Output of a DFT surrogate (not simulated directly)

According to ML-r2SCAN+rVV10, I4/mcm CuAl2(110) on P-3m1 HfSe2(0001) (remark: this method failed a lab check) has a work of separation of 0.54 J/m2.
According to ML-r2SCAN+rVV10, Cmcm Hf3AlN(001) on Imm2 SrSi6N8(110) (remark: this method failed a lab check) has a work of separation of 2.95 J/m2.
At the ML-r2SCAN+rVV10 level, orthorhombic KNbO3 (010) covered by cubic CoO (100), fit 2 (remark: this method failed a lab check) shows a work of separation of 0.72 J/m2.
According to ML-r2SCAN+rVV10, SiC (100) (F-43m) covered by monoclinic TaAs2 (10-1) (remark: this method failed a lab check) has a work of separation of 2.91 J/m2.
According to ML-r2SCAN+rVV10, I4/mmm TiAl3(112) on P-62m Pd2Si(10-10) (remark: this method failed a lab check) has a work of separation of 3.26 J/m2.
At the ML-r2SCAN+rVV10 level, hexagonal MoS2 (0001) covered by orthorhombic ScSi (111) (remark: this method failed a lab check) shows a work of separation of 0.58 J/m2.
At the ML-r2SCAN+rVV10 level, B2 HoRh (110) covered by γ′-Cu3Al (021) (remark: this method failed a lab check) shows a work of separation of 3.01 J/m2.
According to ML-r2SCAN+rVV10, P63/mmc Mg(10-11) on P-62m Pt2Ge(11-21) (remark: this method failed a lab check) has a work of separation of 2.91 J/m2.